| crystal | space group | system | theory | energy cost of swapping two nearby atoms [eV] |
|---|---|---|---|---|
| Li3Fe2SbO6 | Cm, no. 8 | Fe/Sb site exchange, charge: 0 | ML-r2SCAN+U | 0.58 |
| Sc2ZrCu6 | P6/mmm, no. 191 | Sc/Zr site exchange, charge: 0 | ML-r2SCAN meta-GGA | -0.05 |
| ScN | Pm-3m | N and Sc on each other's sites, charge: 0 | ML-r2SCAN meta-GGA | 9.79 |
| Zr6Co3C4N | P4/mbm, no. 127 | Co/N site exchange, charge: 0 | ML-r2SCAN meta-GGA | 3.94 |
| Sc3CoN | Pm-3m, no. 221 | Co/Sc site exchange, charge: 0 | ML-r2SCAN meta-GGA | 3.28 |
| Hf3Zn3N | Fd-3m, no. 227 | Zn/Hf site exchange, charge: 0 | ML-r2SCAN meta-GGA | 3.16 |
| Cu2PbSiSe4 | Pmn2_1, no. 31 | Cu/Pb site exchange, charge: 0 | ML-r2SCAN meta-GGA | 1.02 |
| MnScMoO4 | Imma, no. 74 | Sc/Mn site exchange, charge: 0 | ML-r2SCAN+U | 0.29 |
| Pt4Zn11Al | I4/mmm, no. 139 | Pt/Al site exchange, charge: 0 | ML-r2SCAN meta-GGA | 0.99 |
| Li2In | P4/nmm, no. 129 | Li/In site exchange, charge: 0 | ML-r2SCAN meta-GGA | 0.67 |
| C15H12F2N4O | P-1, no. 2 | H/O site exchange, charge: 0 | ML-r2SCAN meta-GGA | 1.75 |
| V8Ru4Pd3 | I4/mmm, no. 139 | V/Ru site exchange, charge: 0 | ML-r2SCAN meta-GGA | -0.09 |